Estimated by a model fitted to DFT

According to surrogate r2SCAN+rVV10, R-3m Ba3As2O8(01-12) on P42/mnm SnO2(100) has a W_sep of 1.15 J/m².
At the surrogate r2SCAN+rVV10 level, Pm-3m YZn(111) grown on P-3m1 HfSe2(0001) (remark: this method failed a lab check: work of separation) shows a W_sep of 1.53 J/m².